ML estimates for known or invented materials

With ML-r2SCAN+rVV10, we obtain for bcc Nb(100) covered by fcc Pd(100), fit 3 (remark: this method failed a lab check) a W_sep of 5.1 J m⁻².

Calculations on Pnma Co2Si(001) on P31c Si3N4(10-10) with ML-r2SCAN+rVV10 (remark: this method failed a lab check) yield a W_sep of 2.7 J m⁻².

Calculations on orthorhombic InI(111) covered by monoclinic Pt₃Si(101̄) with ML-r2SCAN+rVV10 (remark: this method failed a lab check) yield a W_sep of 1.2 J m⁻².

With ML-r2SCAN+rVV10, we obtain for Pm-3m ScAl3(100) on Ama2 Sr2GeSe4(010) (remark: this method failed a lab check) a W_sep of 0.9 J m⁻².